Q: What does ML-r2SCAN give for orthorhombic Pt3YGd4 in C222_1?
A: The N(EF) is 0.77 per eV per atom.

Task: estimate the ML-r2SCAN result for orthorhombic ordered AgSi0.5Sn0.5SeS in Fmm2 (calculated at 300 K).
Answer: lattice thermal conductivity of a polycrystal with 100 nm grains 0.48 W m-1 K-1

Q: What does ML-r2SCAN give for Ga4PbGe2Te6 in R3m?
A: The r2SCAN gap without SOC is 0.70 eV.

Q: What does ML-r²SCAN+rVV10 shifted to the HSE06 gap give for monoclinic BiY2Rb3Se6 in C2/m?
A: The optical birefringence (λ → ∞) is 0.154.

Q: What does ML-r²SCAN+U give for monoclinic BaP3O8 in P2_1/m (calculated at 300 K)?
A: The anharmonic phonon linewidth as a percentage of phonon frequency (weighted by heat capacity) is 3.99.

Task: estimate the ML-r2SCAN result for orthorhombic Sr5Ra7 in Cmmm.
Answer: N(EF) 0.92 per eV per atom

Q: What does ML-r2SCAN give for orthorhombic Al3HfBa in Cmcm?
A: The imaginary part of the interband dielectric function at 5 eV is 7.33.

Task: estimate the ML-r²SCAN+rVV10 shifted to the HSE06 gap result for triclinic Ga2ZnSiP4 in P-1.
Answer: long-wavelength refractive index 3.01

Task: estimate the ML-r²SCAN+rVV10 result for face-centered cubic Al(110)/body-centered cubic W(110).
Answer: ΔΦ (Al relative to W) -0.82 eV

Task: estimate the ML-r²SCAN+rVV10 result for a (012)-oriented surface of orthorhombic C7H6NNaO3S2 in P2_12_12_1.
Answer: mean of the two principal surface stresses (tension positive) 0.03 N/m

Q: What does ML-r²SCAN+rVV10 give for Zn0.59Ge0.41Ox glass (remark: a learned potential made the glass)?
A: The bond length (mean) is 1.907 Å.

Q: What does ML-r²SCAN+U give for trigonal TaZrGaO6 in P-3m1 (calculated at 300 K)?
A: The heat-carrier mean free path (median) is 23.1 nm.